These calculated values have been blurred a little, so none is exact

Compound  Symmetry  Case  Method  Remark  Result
tetragonal strontium titanium trioxide  I4/mcm  (Sc(Ti)–Al(Ti)) defect complex  approximate HSE06  sensitive to the host's soft mode; the perfect host can distort, which the reference lacks; the host may rearrange around Al_Ti–Sc_Ti(0)  binding energy (positive if they attract) (Al_Ti(+1) + Sc_Ti(-1) → Al_Ti–Sc_Ti(0)) 0.48 eV
anatase TiO2  I41/amd  Y on Ti's site next to interstitial H  approximate HSE06  -  binding energy (positive if they attract) (Y_Ti(-1) + H_i(+1) → Y_Ti–H_i(0)) -0.04 eV